ML-r2SCAN meta-GGA predicts that Tb9Hf10Zr5Zn3 in P3m1 has a bulk modulus of 74 GPa.

ML-r2SCAN meta-GGA predicts that cubic CaLa2Se4 in #227 has a bulk modulus of 45 GPa.

ML-r2SCAN+rVV10 predicts that tetragonal Rb2CdGeTe4 in #121 has a bulk modulus of 20 GPa.

ML-r2SCAN meta-GGA gives orthorhombic Er2PtAu in #26 a bulk modulus of 106 GPa.

ML-r2SCAN meta-GGA predicts that monoclinic CuNi3As in #12 has a bulk modulus of 179 GPa.

ML-r2SCAN+rVV10 gives hexagonal Sr2CaLu3Te4Se8 in #194 a bulk modulus of 46 GPa.

ML-r2SCAN meta-GGA gives tetragonal Sc5Co2Ni4Sn2Sb3 in #119 a bulk modulus of 114 GPa.

ML-r2SCAN meta-GGA predicts that hexagonal Mo5MnC6 in #189 has a bulk modulus of 339 GPa.

ML-r2SCAN+U gives cubic cadmium arsenate in #212 a bulk modulus of 90 GPa.

ML-r2SCAN+U predicts that rhombohedral Ag3MnF8 in #148 has a bulk modulus of 57 GPa.

ML-DFT (PBEsol) predicts that orthorhombic Sr3C4Te in #71 has a bulk modulus of 45 GPa.

ML-r2SCAN meta-GGA predicts that monoclinic Co3Pd7 in #12 has a bulk modulus of 183 GPa.